Estimated by a model fitted to DFT

compound, system, theory, "binding energy Eb (As(Ga)^{0} + Ti(Ga)^{0} -> (As(Ga)-Ti(Ga))^{0}, energy released on pairing) [eV]"
GaAs, (As(Ga)–Ti(Ga)) defect complex, surrogate HSE, 0.21